{"formula": "magnesium silicon nitride (MgSiN2)", "sg": "Pna2_1", "case": "(100) slab", "xc": "an ML model of the study of adsorption in HSE06+D4 (starting from r²SCAN's structures)", "adsorption energy ΔE_O calculated with HSE06+D4 [eV]": 1.1}